Estimated by a model fitted to DFT

Task: estimate the estimated HSE06 result for P on Si's site next to Y on Si's site in beta-Si3N4.
Answer: fixed-charge binding energy for P_Si(+1) + Y_Si(0) → P_Si–Y_Si(+1) 0.58 eV

Task: estimate the surrogate HSE06 result for a Be interstitial paired with a Fe atom at an interstitial site in 2H-AlN.
Answer: binding energy associated with Be_i(0) + Fe_i(0) → Be_i–Fe_i(0) 0.63 eV

Q: What does ML-predicted HSE06 give for the first-neighbour pair formed by an extra Cr atom between lattice sites and one F atom in an interstitial position in wurtzite GaN (P63mc)?
A: The neutral complex dissociation energy is 3.1 eV.

Task: estimate the estimated HSE06 result for the 1NN complex of substitutional Ti on the Cd site with Cl at an interstitial site in zinc-blende CdTe.
Answer: charge-neutral pair binding energy 0.5 eV

Task: estimate the ML-HSE06 result for Zn at a Ga site beside substitutional B on the Zn sublattice in crystalline InGaZnO4, with Ga and Zn ordered in rows.
Answer: neutral binding energy 2.89 eV

Q: What does surrogate HSE06 give for phosphorus substituting for aluminum paired with substitutional silicon on the oxygen sublattice in α-Al2O3?
A: The energy lowering upon pairing, P_Al(+2) + Si_O(+4) → P_Al–Si_O(+6) is -1.34 eV.

Task: estimate the estimated HSE06 result for the Li_Sn-Zr_Sn complex in cassiterite (SnO2).
Answer: pair binding energy for a Fermi level at the conduction band's bottom 0.39 eV

Task: estimate the ML-estimated HSE06 result for Sn substituting for Si directly beside the O_i defect in 4H-SiC.
Answer: binding energy (attraction positive) for Sn_Si(0) + O_i(-2) → Sn_Si–O_i(-2) 0.11 eV

Q: What does surrogate HSE06 give for the 1NN complex of a single Be atom replacing Ga with substitutional Y on the Ga site in zinc-blende GaP?
A: The equilibrium binding energy at mid-gap is 0.15 eV.

Q: What does ML-predicted HSE06 give for the N interstitial paired with K on the Ga sublattice at nearest-neighbour distance in β-Ga2O3?
A: The energy released by the reaction K_Ga(0) + N_i(+2) → K_Ga–N_i(+2) is 0.97 eV.

Task: estimate the surrogate HSE06 result for the Lu_Hf-N_O complex in HfO2 (Pca21).
Answer: fixed-charge binding energy for Lu_Hf(-1) + N_O(+1) → Lu_Hf–N_O(0) 0.26 eV

Q: What does estimated HSE06 give for S on the O sublattice with N at an interstitial site as its nearest neighbour in cubic Y2O3?
A: The neutral binding energy is 0.55 eV.

Task: estimate the ML-predicted HSE06 result for a single Ga vacancy immediately neighbouring As at an interstitial site in zinc-blende GaAs.
Answer: fixed-charge binding energy for v_Ga(-2) + As_i(+1) → v_Ga–As_i(-1) 2.43 eV

Task: estimate the ML-predicted HSE06 result for Ta on Zr's site next to interstitial Fe in monoclinic ZrO2.
Answer: binding energy (positive if they attract) (Fermi level at mid-gap) -0.15 eV

Q: What does estimated HSE06 give for a nearest-neighbor pair of interstitial H and interstitial C in tungstenite (WS2) (P63/mmc)?
A: The binding energy (positive if they attract) (C_i(0) + H_i(+1) → C_i–H_i(+1)) is 2.25 eV.

Task: estimate the estimated HSE06 result for Ta occupying one Mo site as a nearest neighbour of a single F interstitial in 2H-MoS2 (P63/mmc).
Answer: binding energy with pair and constituents neutral 0.05 eV

Q: What does ML-HSE06 give for N substituting for O as a nearest neighbour of substitutional N on the O site in hexagonal La2O3?
A: The binding energy (positive if they attract) (N_O(+1) + N_O(+2) → N_O–N_O(+3)) is 2.79 eV.

Q: What does ML-predicted HSE06 give for one B atom in place of a host C atom with La at a site normally held by C as its nearest neighbour in cubic diamond (C)?
A: The binding energy at E_F = mid-gap is 0.88 eV.

Q: What does surrogate HSE06 give for W at a site normally held by Cu adjacent to C occupying one O site in Cu2O (Pn-3m)?
A: The pair binding energy (C_O(-1) + W_Cu(+1) → C_O–W_Cu(0)) is 1.43 eV.

Q: What does ML-HSE06 give for the Ti_Hf substitutional defect next to substitutional Be on the Zr site in HfZrO4 (Pc) (an ordered alloy)?
A: The reaction energy gain for Be_Zr(-2) + Ti_Hf(-2) → Be_Zr–Ti_Hf(-4) is -0.38 eV.

Q: What does surrogate HSE06 give for a nearest-neighbor pair of a N_i interstitial and an extra, interstitial Cu atom in alpha-quartz SiO2?
A: The complex binding energy, Cu_i(+1) + N_i(0) → Cu_i–N_i(+1) is 1.2 eV.

Task: estimate the ML-estimated HSE06 result for a single Li atom replacing Ce and an extra Cr atom between lattice sites on neighbouring sites in fluorite CeO2.
Answer: neutral-state association energy 6.53 eV

Q: What does ML-HSE06 give for Li on Ti's site next to a vacancy of Sr in tetragonal SrTiO3?
A: The pair binding energy at total charge -5 is -0.37 eV.

Q: What does ML-estimated HSE06 give for N substituting for Te as a nearest neighbour of substitutional Br on the Te site in zinc-blende ZnTe?
A: The binding energy at E_F = the conduction band's bottom is 0.4 eV.

Q: What does surrogate HSE06 give for aluminum at a boron site paired with silicon on the boron site in cubic BAs (F-43m)?
A: The binding energy with pair and constituents neutral is -0.04 eV.

Q: What does estimated HSE06 give for a complex of Be substituting for W and Fe on the W sublattice at nearest-neighbour separation in 2H-WSe2 (P63/mmc)?
A: The binding energy of the -3 complex is 0.05 eV.

Q: What does ML-estimated HSE06 give for a nearest-neighbor pair of a fluorine atom at an interstitial site and substitutional arsenic on the selenium sublattice in zinc-blende ZnSe?
A: The pair binding energy (As_Se(-1) + F_i(-1) → As_Se–F_i(-2)) is -0.36 eV.

Q: What does estimated HSE06 give for a complex of a F interstitial and an extra, interstitial K atom in Si2N2O (Cmc21)?
A: The fixed-charge binding energy (q = 0) is 1.44 eV.

Q: What does surrogate HSE06 give for a Ca atom occupying a Ga site paired with Si replacing a Sb atom in zinc-blende GaSb?
A: The complex binding energy, Ca_Ga(-1) + Si_Sb(-1) + h⁺ → Ca_Ga–Si_Sb(-1) is 0.08 eV.

Task: estimate the estimated HSE06 result for the Cu_Zn-K_i pair in wurtzite ZnO.
Answer: binding energy (positive if they attract) (Cu_Zn(0) + K_i(+1) + e⁻ → Cu_Zn–K_i(0)) 0.87 eV

Task: estimate the estimated HSE06 result for Fe occupying one Si site directly beside a single B atom replacing Ge in zinc-blende SiGe (F-43m) (an ordered alloy).
Answer: binding energy of the neutral pair 0.5 eV

Task: estimate the estimated HSE06 result for a beryllium atom occupying a magnesium site next to hafnium at a magnesium site in MgO (Fm-3m).
Answer: binding energy with pair and constituents neutral 0.81 eV